## Ru(10-10)–single-layer ZrS3 interface
ML-r²SCAN+rVV10 with HSE06 band edges results
remark: this method failed a lab check
n-type SBH: 0.2 eV